A fitted model's guesses for real and hypothetical materials.

Q: What does ML-r²SCAN give for Hf3Sr6Ge2O14 [#82]?
A: The refractive index is 2.1.

Task: estimate the ML-HSE06 result for Tc2KO3N2H3 [#11].
Answer: refractive index 2.1

Task: estimate the ML-HSE06 result for Ca4Ga3Si8Bi3O26 [#51].
Answer: refractive index 1.8

Q: What does ML-r2SCAN+U and HSE06 give for BaSeO3 [#166]?
A: The refractive index is 1.8.

Q: What does ML-HSE06 give for ZnTi3O7 (zinc titanium oxide) [#148]?
A: The refractive index is 2.2.

Task: estimate the ML-r²SCAN result for ErOF [#129].
Answer: refractive index 1.8

Task: estimate the ML-HSE06 result for NbVGa2F8 [P42/m].
Answer: refractive index 1.8

Task: estimate the ML-r2SCAN, of the electrons alone, at long wavelengths result for SAs2O7 [#14].
Answer: refractive index 1.7

Q: What does ML-HSE06 give for CaBi2O9P2 [#62]?
A: The refractive index is 1.9.

Task: estimate the ML-HSE06 result for Ba6Ir3O14 (barium iridium oxide) [#143].
Answer: refractive index 2.2

Task: estimate the ML-HSE06 result for PbCoTaO6 (lead cobalt tantalum oxide) [#5].
Answer: refractive index 2.4

Q: What does ML-HSE06 give for Mn3Be4Zn8O15 (manganese beryllium zinc oxide) [#160]?
A: The refractive index is 1.9.

Q: What does ML-HSE06 give for MgPb4SeS4 [#87]?
A: The refractive index is 3.3.

Q: What does ML-r²SCAN give for AgAl(TeO4)2 [C2/m]?
A: The refractive index is 2.0.

Task: estimate the ML-r2SCAN and r2SCAN+rVV10 result for SnTlLi2GeBr7 [#2].
Answer: refractive index 2.1

Q: What does ML-HSE06 give for EuB2S4 [Pbcn]?
A: The refractive index is 2.1.